A fitted model's guesses for known or invented materials.

Calculations on Mg2SiAs2P4O19 (I-42d) with ML-r2SCAN+U yield a valence-band hole effective mass of 9.7 m_0.
With ML-r2SCAN+rVV10, we obtain for InLaS₄Sr (Pmc2₁, orthorhombic) an isotropic average of the lattice thermal conductivity tensor at room temperature without isotopic disorder (phonon Boltzmann equation, r2SCAN meta-GGA) of 1.70 W/m·K.
Calculations on amorphous AlSiCaOx (Al:Si:Ca = 56:39:5) with ML-r2SCAN+rVV10 (remark: a learned potential made the glass) yield an elastic modulus of 100 GPa.
Calculations on the (100) surface of Zn2GeAs2Te (I-4m2) with ML-r2SCAN+rVV10 yield a specific surface energy of 0.69 J m-2.